{"compound": "amorphous Si76Mo14Ti10 oxide", "method": "ML-r2SCAN+rVV10", "remark": "a learned potential made the glass", "formation energy E_f [eV atom⁻¹]": -2.89}
{"compound": "R-3m NaYS2(10-14) on P42/mnm TiO2(100)", "method": "ML-r2SCAN+rVV10 with HSE06 band edges", "ΔEv (NaYS₂ relative to TiO₂) [eV]": 1.86}
{"compound": "Sr₄Al₂O₇", "space_group": "P2₁/c", "method": "ML-HSE06", "static k value": 14.9}
{"compound": "Mo₃Ga deposited on Si(110)", "method": "ML-r2SCAN with HSE06 band edges", "remark": "this method failed a lab check", "Schottky barrier to the conduction band [eV]": 0.44}
{"compound": "(001)-oriented NaPN₂ surface", "space_group": "I4̄2d", "system": "from the bulk band edges", "method": "ML-HSE06", "VBM depth below vacuum [eV]": 6.24}
{"compound": "Pnma PtSi(011) on F-43m BeTe(110)", "method": "ML-r2SCAN+rVV10 with HSE06 band edges", "remark": "this method failed a lab check", "Schottky barrier to the conduction band [eV]": 1.60}
{"compound": "(100)-oriented Ti₄ON surface", "space_group": "P2/m", "method": "ML-r2SCAN", "electron work function [eV]": 4.17}
{"compound": "Gd₂NiTi₃O₁₀", "space_group": "I4̄m2", "method": "ML-r2SCAN", "mh [m₀]": 3.6}
{"compound": "GeZr₃O₈", "space_group": "I4̄2m", "method": "ML-HSE06", "static k value": 23.3}
{"compound": "SrHf6Mg4Zn2Cu8", "space_group": "P4/mmm", "system": "neutral Zn vacancy, Zn-rich", "method": "ML-r2SCAN", "defect formation energy [eV]": 1.63}
{"compound": "Nd₅Mo₂O₁₂", "space_group": "C2/m", "method": "ML-r2SCAN+rVV10", "remark": "4f levels left out", "estimated electronic band gap [eV]": 0.50}
{"compound": "CsRbSe", "space_group": "P4/nmm", "system": "Se self-interstitial, at the chemical potential limit most favorable to the defect", "method": "ML-r2SCAN+rVV10 with HSE06 band edges", "remark": "further charges may be stable", "ΔHf (EF = E_VBM + Eg/2) [eV]": 0.83}
{"compound": "(110)-oriented In₂DyNbSe₄ surface", "space_group": "P4̄2m", "method": "ML-r2SCAN", "surface energy γ [J/m^2]": 0.17}
{"compound": "(001)-oriented K₃Ca₂RuO₆ surface", "space_group": "C2/m", "system": "from the bulk band edges", "method": "ML-HSE06", "VBM depth below vacuum [eV]": 2.44}
{"compound": "amorphous H57La43 oxynitride with 5% N", "method": "ML-r2SCAN+rVV10", "remark": "a learned potential made the glass", "mass density ρm [g cm⁻³]": 5.51}
{"compound": "a-HfO₂ covered by Ti₃Nb, with 2 interfacial O atoms per nm²", "method": "ML-r2SCAN", "remark": "a learned potential made the glass", "work of separation W_sep without relaxation [J/m^2]": 3.95}
{"compound": "BaMnZnO₄", "space_group": "P4/mmm", "method": "ML-r2SCAN+rVV10", "remark": "without LO-TO splitting", "highest phonon wavenumber at q = 0 (without LO–TO splitting) [1/cm]": 673}
{"compound": "TaB on Si(110), with segregated Ge", "method": "ML-r2SCAN with HSE06 band edges", "remark": "this method failed a lab check", "Schottky barrier to the conduction band [eV]": 0.47}
{"compound": "(101)-oriented RaLa₂MnO₅ surface", "space_group": "I4/mcm", "method": "ML-r2SCAN+U", "surface energy γ [J/m^2]": 0.98}
{"compound": "SnIn₇V₈O₂₈", "space_group": "I2₁2₁2₁", "method": "ML-r2SCAN", "bulk modulus B0 [GPa]": 166}
{"compound": "junction between InGaP (50% In) and AlGaAs (18.75% Al) (substrate: GaAs(001))", "method": "ML-HSE06 + spin-orbit coupling", "remark": "this method failed a lab check", "ΔEc (Al₀.₁₈₇₅Ga₀.₈₁₂₅As relative to In₀.₅Ga₀.₅P) [eV]": -0.04}
{"compound": "Tl₃As₂Br₉", "space_group": "Cm", "method": "ML-r2SCAN+rVV10", "formation energy per atom [eV atom⁻¹]": -0.68}
{"compound": "a-Ge₁₁As₂₄Se₆₅", "method": "ML-r2SCAN+rVV10", "remark": "a learned potential made the glass", "formation energy E_f [eV atom⁻¹]": -0.09}
{"compound": "RaAl₂TeSe₂S₆", "space_group": "Cc", "method": "ML-r2SCAN+rVV10", "bulk modulus B0 [GPa]": 25.9}